Machine-learning estimates, not calculations

P-3m1 Sc2C(10-10) on Pm-3m SrTiO3(110) by ML-predicted r2SCAN+rVV10 (remark: this method failed a lab check: work of separation) → ideal work of separation 2.2 J/m²